Formula  Symmetry  System  Functional  Diffusion barrier [eV]
SrNiF4  I2_12_12_1  vacancy-mediated strontium self-diffusion, ion charge: 2, path: the easiest  ML-r2SCAN+U on a learned potential's paths  1.5
Ca2SiO4  P21/m  Si migration by the vacancy mechanism, charge: 2, path: the easiest  ML-HSE06 on a learned potential's paths  1.8
ZnV2Se4  I4_1/amd  migration of the selenium interstitial, path: the easiest  ML-r2SCAN on a learned potential's paths  0.2
In2MnZrS4  Fddd  vacancy-mediated indium self-diffusion, ion charge: 1, path: the easiest  ML-r2SCAN+rVV10 on a learned potential's paths  0.5
Zr7Sc3U7C16  Pmmm  vacancy-mediated carbon self-diffusion, path: the easiest  ML-r2SCAN on a learned potential's paths  2.7
KErS2  P63/mmc  K migration by the interstitial mechanism, charge: 1, path: the easiest  ML-HSE06 on a learned potential's paths  0.3
BaNa6Sr2O3  I4/mmm  migration of the oxygen interstitial, path: the easiest  ML-r2SCAN on a learned potential's paths  0.8
Li2Ti3Hg6O14  P1  vacancy-mediated oxygen self-diffusion, ion charge: -2, path: the easiest  ML-r2SCAN on a learned potential's paths  0.8